Crystal & Symmetry & Theory & Result \\
\hline
V3Hf7 & Cc & ML-r²SCAN & total solar absorptance of an opaque surface 41.4 % \\
LaNiPtZn & Pm & ML-r²SCAN & imaginary part of the dielectric constant due to interband transitions at 1.5 eV 24.3 \\
SiAg2Pd3Se5 & Pm & ML-r²SCAN & imaginary part of the dielectric constant due to interband transitions at 1.5 eV 15.1 \\
MgIrSi & P4/nmm & ML-r²SCAN & ε2 at 633 nm 17.9 \\